Surrogate-model predictions

When ε-GaSe(0001) on top of PbSe(111) is calculated with estimated r²SCAN+rVV10, the work of interfacial separation is 0.2 J/m².
When Pd(100) on top of NbAs(001) is calculated with estimated r²SCAN+rVV10, the work of interfacial separation is 4.82 J/m².
We ran estimated r²SCAN+rVV10 on Pm-3m TiRu(110) on Im-3m W(111) and found that its work of interfacial separation is 4.49 J/m².
When Fm-3m CdF2(110) on Cmc21 Ge2ON2(110) is calculated with estimated r²SCAN+rVV10, the work of interfacial separation is 1.43 J/m².
When Ta(110) on CoO-ended PtCoO2(01−11) (delafossite structure) is calculated with estimated r²SCAN+rVV10 (remark: this method has passed no lab check, and failed one on pairs that react), the work of separation (WoS) is 4.28 J/m².
We ran estimated r²SCAN+rVV10 on Sc₂C(0001) on top of Sn(110) and found that its work of interfacial separation is 2.49 J/m².
When LiZn(110) on top of ZrS(001) is calculated with estimated r²SCAN+rVV10, the work of interfacial separation is 0.92 J/m².
When P4/mbm Hf3Si2(100) on Pbca ZnAs(001) is calculated with estimated r²SCAN+rVV10 (remark: this method failed a lab check: work of separation), the work of interfacial separation is 2.5 J/m².
We ran estimated r²SCAN+rVV10 on NdCd(110) on top of ZrB₂(10-11) and found that its work of interfacial separation is 2.51 J/m².
We ran estimated r²SCAN+rVV10 on HgPo(100) on top of TiW(110) [bcc (110)] and found that its work of interfacial separation is 2.61 J/m².
We ran estimated r²SCAN+rVV10 on GaGeTe(0001) on top of ThCl₄(101) and found that its work of interfacial separation is 0.16 J/m².
We ran estimated r²SCAN+rVV10 on the α-MoB-type MoB(110)–CuAu(101) interface (remark: this method has passed no lab check, and failed one on pairs that react) and found that its work of separation (WoS) is 2.81 J/m².